Output of a DFT surrogate for real and hypothetical materials (not simulated directly)

Task: estimate the ML-r2SCAN+rVV10 with HSE06 band edges result for a Ca(001)/fluorite-type CeO₂(111) stack.
Answer: barrier height ΦBn 0.66 eV